These calculated values have been blurred a little, so none is exact

- θ-Al2O3, vacancy on the O sublattice and Ga substituting for Al on neighbouring sites: approximate HSE06 binding energy (positive if they attract) (Fermi level at the conduction band's bottom) 1.91 eV
- zinc-blende GaAs, missing gallium atom: approximate HSE06 (remark: v_Ga can rearrange into a lower defect) transition level above valence band (0/-1) 0.44 eV